Surrogate-model predictions

The nearest-neighbour pair of Cd substituting for Ga and Hf at a site normally held by Ga in wurtzite GaN was studied in surrogate HSE06, where its complex binding energy, Cd_Ga(0) + Hf_Ga(+1) → Cd_Ga–Hf_Ga(+1) equals 0.17 eV.
Within surrogate HSE06, nitrogen replacing an oxygen atom beside arsenic substituting for zirconium in monoclinic ZrO2 [P21/c] is found to have a pair binding energy at total charge -2 of 0.05 eV.
Interstitial Cr next to interstitial H in 4H-SiC was studied in surrogate HSE06, where its reaction energy gain for Cr_i(0) + H_i(-1) → Cr_i–H_i(-1) equals 0.86 eV.
A copper interstitial next to interstitial fluorine in monoclinic HfO2 [P21/c] was studied in estimated HSE06, where its binding energy with the Fermi level at mid-gap equals 0.64 eV.
Sn occupying one Al site immediately neighbouring Ta on the Al sublattice in wurtzite AlN was studied in estimated HSE06, where its binding energy of the pair in charge state +1 equals 0.71 eV.
The Ti_Al-Cu_i complex in alpha-Al2O3 [R-3c] was studied in surrogate HSE06, where its energy lowering upon pairing, Ti_Al(+1) + Cu_i(+3) → Ti_Al–Cu_i(+4) equals -1.2 eV.
The nearest-neighbour pair of a single Fe interstitial and a single K interstitial in beta-Ga2O3 [C2/m] was studied in surrogate HSE06, where its binding energy associated with Fe_i(+1) + K_i(+1) → Fe_i–K_i(+2) equals -0.3 eV.
The Be_i-Ni_i pair in silicon was studied in ML-estimated HSE06, where its stabilization energy of the pair in Be_i(+2) + Ni_i(0) → Be_i–Ni_i(+2) equals 0.14 eV.
P on Ga's site next to Sb on Zn's site in InGaZnO4 [P2/m] (an ordered alloy) was studied in ML-estimated HSE06, where its pair binding energy for a Fermi level at mid-gap equals -1.55 eV.